Approximate values from a learned model

With ML-DFT (r2SCAN), we obtain for a-HfSiO4 covered by crystalline Hf3WN4 (remark: a learned potential made the glass) an unrelaxed interfacial separation energy per unit area of 0.80 J/m^2.